Estimated by a model fitted to DFT

According to ML-r2SCAN+rVV10, Sr(111) in contact with LiNbO<sub>3</sub>(11−20) (lithium niobate structure) (remark: this method failed a lab check: a work of adhesion's change between two substrates) has a work of separation of 1.51 J/m^2.
At the ML-r2SCAN+rVV10 level, a TlBiTe<sub>2</sub>(0001) (R-3m)/AlP(111)A (F-43m) stack shows a work of separation of 0.34 J/m^2.
According to ML-r2SCAN+rVV10, a Co(0001) (P6<sub>3</sub>/mmc)/Zr(10-11) (P6<sub>3</sub>/mmc) stack has a work of separation of 4.33 J/m^2.
According to ML-r2SCAN+rVV10, a Ta<sub>2</sub>GaC(0001) (P6<sub>3</sub>/mmc)/LaMg<sub>3</sub>(111) (Fm-3m) stack has a work of separation of 3.21 J/m^2.
At the ML-r2SCAN+rVV10 level, a LaScO<sub>3</sub>(001) (Pnma)/RuAs<sub>2</sub>(010) (Pnnm) stack shows a work of separation of 0.99 J/m^2.
At the ML-r2SCAN+rVV10 level, a V<sub>3</sub>B<sub>4</sub>(001) (Immm)/Nb<sub>2</sub>C(201) (Pnma) stack shows a work of separation of 5.68 J/m^2.
According to ML-r2SCAN+rVV10, P-3m1 CaI2(0001) on Fm-3m CaF2(111) has a work of separation of 0.19 J/m^2.
At the ML-r2SCAN+rVV10 level, Co(0001) in contact with TaN(11−20) (ε-TaN structure) (remark: this method has passed no lab check, and failed one on pairs that react) shows a work of separation of 2.85 J/m^2.
According to ML-r2SCAN+rVV10, Fm-3m Ca(100) on P213 PtAl(100) has a work of separation of 2.25 J/m^2.
According to ML-r2SCAN+rVV10, a ThTe(110) (Pm-3m)/LaTe(100) (Fm-3m) stack has a work of separation of 0.94 J/m^2.
According to ML-r2SCAN+rVV10, a BaO(100) (Fm-3m)/ZrO<sub>2</sub>(110) (Fm-3m) stack has a work of separation of 1.44 J/m^2.
At the ML-r2SCAN+rVV10 level, Fm-3m LaH2(111) on Cmc21 Rb2Se3(110) (remark: this method failed a lab check: work of separation) shows a work of separation of 1.54 J/m^2.
According to ML-r2SCAN+rVV10, a CsPbCl<sub>3</sub>(100) (Pm-3m)/Nd<sub>2</sub>O<sub>2</sub>Se(01-11) (P-3m1) stack has a work of separation of 0.62 J/m^2.
At the ML-r2SCAN+rVV10 level, a VB<sub>2</sub>(10-11) (P6/mmm)/ZrGe(110) (Pnma) stack shows a work of separation of 2.31 J/m^2.
According to ML-r2SCAN+rVV10, a ZnFe<sub>2</sub>O<sub>4</sub>(100) (Fd-3m)/AuBr(001) (P4<sub>2</sub>/ncm) stack has a work of separation of 0.35 J/m^2.
According to ML-r2SCAN+rVV10, a SbI<sub>3</sub>(10-11) (R-3)/InBO<sub>3</sub>(10-14) (R-3c) stack has a work of separation of 0.47 J/m^2.
At the ML-r2SCAN+rVV10 level, a Co<sub>2</sub>AlSi<sub>2</sub>(11-20) (P-3m1)/Mo<sub>2</sub>C(101) (Pbcn) stack shows a work of separation of 3.63 J/m^2.
At the ML-r2SCAN+rVV10 level, a NaO(0001) (P-62m)/HfS<sub>2</sub>(0001) (P-3m1) stack shows a work of separation of 0.58 J/m^2.
At the ML-r2SCAN+rVV10 level, a SrMg(110) (Pm-3m)/CuGaS<sub>2</sub>(101) (I-42d) stack (remark: this method failed a lab check: work of separation) shows a work of separation of 1.8 J/m^2.
At the ML-r2SCAN+rVV10 level, Sr(001) in contact with B-terminated MgB<sub>2</sub>(10−14) (aluminium diboride structure) (remark: this method has passed no lab check, and failed one on pairs that react) shows a work of separation of 1.67 J/m^2.
At the ML-r2SCAN+rVV10 level, an YPtSb(100) (F-43m)/P(010) (Cmce) stack shows a work of separation of 1.02 J/m^2.
At the ML-r2SCAN+rVV10 level, a Ta<sub>5</sub>Si<sub>3</sub>(110) (I4/mcm)/NbGa<sub>3</sub>(101) (I4/mmm) stack shows a work of separation of 4.41 J/m^2.
At the ML-r2SCAN+rVV10 level, a V<sub>2</sub>GaC(10-10) (P6<sub>3</sub>/mmc)/Hf(10-11) (P6<sub>3</sub>/mmc) stack shows a work of separation of 3.27 J/m^2.
According to ML-r2SCAN+rVV10, a Ba<sub>3</sub>P<sub>4</sub>(010) (Fdd2)/SrZn<sub>2</sub>P<sub>2</sub>(10-11) (P-3m1) stack has a work of separation of 0.69 J/m^2.
According to ML-r2SCAN+rVV10, Ca(111) in contact with Mo<sub>2</sub>N(100) (anti-anatase structure) (remark: this method has passed no lab check, and failed one on pairs that react) has a work of separation of 2.05 J/m^2.
According to ML-r2SCAN+rVV10, a ZnGeN<sub>2</sub>(010) (Pna2<sub>1</sub>)/KF(100) (Fm-3m) stack has a work of separation of 0.86 J/m^2.
According to ML-r2SCAN+rVV10, a Sb(0001) (R-3m)/NbN(10-10) (P-6m2) stack has a work of separation of 0.47 J/m^2.
At the ML-r2SCAN+rVV10 level, Ce(111) on LaGaO3(010) (orthorhombic perovskite structure) (remark: this method failed a lab check: a work of adhesion's change between two substrates) shows a work of separation of 3.87 J/m^2.
According to ML-r2SCAN+rVV10, a MgTe<sub>2</sub>(110) (Pa-3)/InGaAs<sub>2</sub>(100) (P-4m2) [zincblende (110)] stack has a work of separation of 0.66 J/m^2.
According to ML-r2SCAN+rVV10, I4/mcm Hf2Si(101) on P4/nmm LaCuOSe(101) (remark: this method failed a lab check: work of separation) has a work of separation of 2.13 J/m^2.
According to ML-r2SCAN+rVV10, an YB<sub>6</sub>(111) (Pm-3m)/ZrTe<sub>2</sub>(0001) (P-3m1) stack has a work of separation of 0.52 J/m^2.
At the ML-r2SCAN+rVV10 level, a Hf<sub>3</sub>AlN(010) (Cmcm)/Ni<sub>3</sub>C(01-12) (R-3c) stack shows a work of separation of 5.5 J/m^2.